Estimates for ideal, clean interfaces

Within estimated r2SCAN+rVV10, L21 Co2FeAl(110) on hexagonal Hf(10-11) is found to have a W_sep of 4.3 J m⁻². I41md NbAs(001) on R-3m BaSiF6(10-10) was studied in estimated r2SCAN+rVV10 (remark: this method failed a lab check: work of separation), where its W_sep equals 0.4 J m⁻². orthorhombic Pt2Ge3(100) on α-MoB(001) was studied in estimated r2SCAN+rVV10, where its W_sep equals 2.9 J m⁻². Within estimated r2SCAN+rVV10, orthorhombic Li2PdO2(001) on rhombohedral KPrTe2(10-14) is found to have a W_sep of 0.5 J m⁻².